Output of a DFT surrogate for materials that may not exist

ML-r2SCAN+rVV10 gives P3121 Te(10-10) on I41/a BaAu2O4(110) a minimum interfacial distance of 1.96 Å.